## CsAlSe2 in C2/c, (111) surface
ML-r²SCAN+rVV10 results
surface energy σ: 0.3 J m-2